Machine-learning estimates for known or invented materials (not calculations).

* Mn6Ge8Ru3 (C2/m): ML-DFT (r2SCAN) predicted band gap 0.00 eV
* Mg4SiBi (C2/m, no. 12): ML-DFT (r2SCAN) predicted band gap 0.00 eV
* Zn3LuP3 (P63/mmc, no. 194): ML-DFT (r2SCAN) predicted band gap 0.47 eV
* RhPdCu2Rb2Cs6 (Pmmm, no. 47): ML-r2SCAN+rVV10 predicted band gap 0.00 eV
* Pt8Ga2S (C2/m): ML-DFT (r2SCAN) predicted band gap 0.00 eV
* Co16Fe7Zn (Fd-3m, no. 227): ML-DFT (r2SCAN) predicted band gap 0.00 eV
* AuRhZr2 (Amm2, no. 38): ML-DFT (r2SCAN) predicted band gap 0.00 eV
* Zn2LuLiTe4 (R3m, no. 160): ML-r2SCAN+rVV10 predicted band gap 1.27 eV
* Ba3Y (P-1): ML-DFT (r2SCAN) predicted band gap 0.00 eV
* V2SrF12 (P-4m2, no. 115): ML-r2SCAN+rVV10 predicted band gap 3.30 eV
* Gd2PdGe2 (C2/m): ML-DFT (r2SCAN) predicted band gap 0.00 eV
* Li7Ti8Tl8Au (P6/mmm): ML-DFT (r2SCAN) predicted band gap 0.00 eV
* Mo5Ti6Hf (I-4m2, no. 119): ML-DFT (r2SCAN) predicted band gap 0.00 eV
* Ga5Co2Ti4 (Fm-3m, no. 225): ML-DFT (r2SCAN) predicted band gap 0.00 eV
* MgSb3S3Br5 (P21/m, no. 11): ML-r2SCAN+rVV10 predicted band gap 1.93 eV
* CeAg3Pt2 (P6/mmm): ML-r2SCAN+rVV10 predicted band gap 0.00 eV